Approximate values from a learned model (not first-principles results)

[ML-r2SCAN with HSE06 band edges] Cu1 Nb1 S3 in Pnma, no. 62, H(i) (remark: further charges may be stable): (0/1+) defect level above the top of the valence band = 0.91 eV
[ML-DD-RSH-CAM] Bi1 O4 Sc1 in Cmmm, no. 65, H(i) (remark: further charges may be stable): (0/1+) defect level above the top of the valence band = 2.61 eV
[ML-HSE06] Cu2 Ge1 Se4 Zn1 in I-42m, no. 121, Dy(Zn) (remark: further charges may be stable; 4f levels left out): (0/1+) defect level above the top of the valence band = 0.80 eV
[ML-DD-RSH-CAM] CuCdGaS3 in Cm, In on Cd's site (remark: further charges may be stable): (0/1+) defect level above the top of the valence band = 2.01 eV